ML estimates

[ML-hybrid DFT (HSE06)] BaBiW2O6Cl (No. 36): electronic polarizability α_e = 25.6 Å³ per formula unit
[ML-r2SCAN and r2SCAN+rVV10] MgAu2Te2S6 (No. 15): electronic polarizability α_e = 47.3 Å³ per formula unit